Throughout this document, values are a machine-learned model's estimates of what the named functional would produce, not calculations or measurements. Some random noise has been added.

Density functional theory with ML-predicted r²SCAN puts the dopant segregation energy (positive if the dopant prefers the semiconductor interior to every interface site) for a substitutional arsenic atom at the interface between MoSi2 (MoSi2 type) and Ge(111) (remark: an idealized interface) at -1.2 eV.
This section concerns Al(001) on ReB2(10-10) with zirconium at 0.88 monolayer coverage trapped beneath the film (remark: not checked against measurements), whose interfacial work of separation (both surfaces relaxed, impurity retained by the one that binds it more strongly) in ML-predicted r²SCAN is about 3.22 J m⁻².
The relaxed work of separation (cost per unit area of detaching the film, with the impurity on the more favourable face) for W(110) deposited over 2.9 atoms/nm² of silicon on tetragonal zirconia-structured ZrO2(101) (remark: not checked against measurements), according to ML-predicted r²SCAN, is 0.8 J m⁻².
For a system consisting of ReB2(10-10) covered first with chlorine at 4.6 atoms per nm² and then with Au(001) (remark: not checked against measurements), the ML-predicted r²SCAN work of separation (relaxed separated slabs minus the joined interface, per unit area, with the impurity on its preferred side) is about 1.0 J m⁻².
The ML-predicted r²SCAN+rVV10 number for the relaxed work of separation (impurity left on the energetically preferred surface) of Mg(0001)/LiF(110) with 5.1 manganese atoms per square nanometre between film and substrate (remark: this method failed a lab check: a work of adhesion's change between two substrates) is 0.9 J m⁻².
For the segregation energy per dopant atom of the palladium interstitial sitting between the PdCoO2 (delafossite) film and the Si(111) surface (remark: an idealized interface), ML-predicted r²SCAN yields about -1.25 eV.
The dopant segregation energy (best interface site relative to the semiconductor interior, negative if the interface is preferred) that ML-predicted r²SCAN assigns to the nitrogen interstitial at the Si(110) face beneath a layer of Ti3Cu4 (remark: an idealized interface) is -2.5 eV.
For the selenium-on-Si substitution at an interface site in the Ni2In3 (relaxed from COD 1538148)/Si(100) stack (remark: an idealized interface), ML-predicted r²SCAN gives the segregation energy as -1.67 eV.
Evaluating the interfacial dopant segregation energy for silver at an interstitial site at the junction of amorphous Tm0.9Zn0.1O1.45 and Ge(100) (remark: an idealized interface; a learned potential made the glass) with ML-predicted r²SCAN gives about -2.3 eV.
The predicted E<sub>b</sub> (neutral defects, isolated defects minus complex) for the (Cr<sub>Si</sub>–C<sub>Si</sub>) defect complex in elemental silicon-I, using ML-predicted HSE, is 0.8 eV.
This section concerns the chromium-tungsten pair (Cr_i–W_i) in α-tin(II) oxide, whose association energy for neutral pair from neutral constituents (positive if bound) in ML-predicted HSE is 0.0 eV.
Entry for Cd(0001) bonded to V-terminated VB2(0001) with a sheet density of 7.4e14 chlorine atoms per cm² in between (remark: this method has passed no lab check, and failed one on pairs that react): ML-predicted r²SCAN+rVV10 relaxed separation work (lower of the values for leaving the impurity on the film or on the substrate) = about 0.21 J m⁻².
For the Bi/Ge(111) heterointerface hosting aluminum on the Ge sublattice (remark: an idealized interface), the best-site segregation energy (interface minus semiconductor interior) at the ML-predicted r²SCAN level of theory is -0.36 eV.
